Output of a DFT surrogate for real and hypothetical materials (not calculations).

We ran ML-r2SCAN+U on the (10-11) surface of Li6MnV2O6 [P-3m1] (from the bulk band edges) and found that its ionization potential is 2.39 eV. When a RuTeS(001) slab [P2$_{1}$/c] (from the bulk band edges) is calculated with ML-HSE06, the ionization potential is 5.31 eV.